Estimates for ideal, clean interfaces

film of MgAu(100) on Fe3Al2Si4(021) by ML-estimated r2SCAN+rVV10 → work per unit area to separate the interface into two free surfaces 2.41 J/m²
Cu(111) on MgCO3(10−14) (calcite structure) by ML-estimated r2SCAN+rVV10 (remark: this method failed a lab check: a work of adhesion's change between two substrates) → reversible work per unit area to separate the interface into two free surfaces 0.53 J/m²
film of HfB2(0001) on CoAsS(010) by ML-estimated r2SCAN+rVV10 (remark: this method failed a lab check: work of separation) → work per unit area to separate the interface into two free surfaces 3.73 J/m²
Cr(110)–PtSi(011) interface by ML-estimated r2SCAN+rVV10 (remark: this method has passed no lab check, and failed one on pairs that react) → reversible work per unit area to separate the interface into two free surfaces 3.21 J/m²
film of LaCd(100) on CoGe(100) by ML-estimated r2SCAN+rVV10 → work per unit area to separate the interface into two free surfaces 3.08 J/m²
Be(0001)–PbF2(110) interface by ML-estimated r2SCAN+rVV10 (remark: this method failed a lab check: a work of adhesion's change between two substrates) → reversible work per unit area to separate the interface into two free surfaces 0.42 J/m²
film of Pt3Si(11-1) on Ni(111) by ML-estimated r2SCAN+rVV10 → work per unit area to separate the interface into two free surfaces 3.88 J/m²
Pbam Ru5Si3(110) on I-42d CuAlSe2(110) by ML-estimated r2SCAN+rVV10 (remark: this method failed a lab check: work of separation) → work per unit area to separate the interface into two free surfaces 2.22 J/m²
I4/mcm Mo5Ge3(110) on P4/mbm YB4(001) by ML-estimated r2SCAN+rVV10 → work per unit area to separate the interface into two free surfaces 3.45 J/m²
Fm-3m CaF2(111) on Pmc21 ScAlN2(010) [wurtzite (10-10)] by ML-estimated r2SCAN+rVV10 → work per unit area to separate the interface into two free surfaces 1.11 J/m²
film of NiAs(10-10) on BeSe(100) by ML-estimated r2SCAN+rVV10 (remark: this method failed a lab check: work of separation) → work per unit area to separate the interface into two free surfaces 0.58 J/m²
film of WN(10-10) on CsPbCl3(100) by ML-estimated r2SCAN+rVV10 (remark: this method failed a lab check: work of separation) → work per unit area to separate the interface into two free surfaces 0.43 J/m²